Estimated by a model fitted to DFT

crystal; space group; system; functional; remark; result
α-Al2O3; R-3c, #167; Cu–Sn defect pair (Cu_{i}–Sn_{Al}); estimated DFT-HSE06; -; pairing energy (positive = bound) for (Sn_{Al}-Cu_{i})^{+4} formed from Sn_{Al}^{+1} + Cu_{i}^{+3} -1.39 eV
ferroelectric orthorhombic HfO2; -; Si–Al defect pair (Si_{O}–Al_{Hf}); ML-DFT-HSE06; -; pairing energy (positive = bound) for (Al_{Hf}-Si_{O})^{+1} formed from Al_{Hf}^{-1} + Si_{O}^{+2} 2.23 eV
4H-SiC; P63mc, #186; N–Au defect pair (N_{C}–Au_{Si}); ML-DFT-HSE06; shallow levels aren't counted; acceptor ionization energy (0/-1) 1.34 eV
low quartz (SiO2); -; vacancy–Sn defect pair (V_{Si}–Sn_{Si}); ML-estimated DFT-HSE06; -; pairing energy (positive = bound) for (Sn_{Si}-V_{Si})^{-2} formed from Sn_{Si}^{0} + V_{Si}^{-2} 1.91 eV